Machine-learning estimates, not calculations

Q: What does surrogate HSE06 give for the nearest-neighbour pair of Zn occupying one O site and the Ti-on-Zn substitution in wurtzite ZnO (remark: shallow levels aren't counted)?
A: The E(+2/+1) − E_VBM is 2.13 eV.